{"formula": "amorphous Si87La13 oxynitride with 8% N", "xc": "ML-HSE06 hybrid DFT", "remark": "a learned potential made the glass", "estimated E_g including tail states [eV]": 5.03}
{"formula": "a-As8Sb21Te71", "xc": "ML-r²SCAN+D3", "remark": "a learned potential made the glass", "estimated band gap E_g excluding band-tail states [eV]": 0.87}
{"formula": "a-(SiO2)0.837(Y2O3)0.116(Ta2O5)0.047", "xc": "ML-HSE06 hybrid DFT", "remark": "a learned potential made the glass", "estimated E_g including tail states [eV]": 5.55}
{"formula": "a-Ga0.62Mg0.38O0.827N0.322", "xc": "ML-HSE06 hybrid DFT", "remark": "a learned potential made the glass", "estimated E_g including tail states [eV]": 3.22}